Estimates from a network trained on simulations for materials that may not exist (not calculations)

Q: What does ML-r²SCAN give for Ca3Al11Cu3Ag in Immm?
A: The ω$_{p}$ is 4.26 eV.